# Learned estimates of DFT results for possibly hypothetical materials

We ran ML-r²SCAN+rVV10 on melt-quenched amorphous (Ta2O5)0.55(Ga2O3)0.45 (remark: a learned potential made the glass) and found that its Young's modulus is 89 GPa.
We ran ML-r²SCAN+rVV10 on tetragonal Pb3Hg6CdTl2I8F8 (I4/mmm) and found that its mean electron effective mass is 0.4 electron masses.